# Learned estimates of DFT results (not simulated directly)

[ML-DFT-r2SCAN] Hf2Mn4VCo2Te10 in C2/m: ε_2^inter(2 eV) = 11.2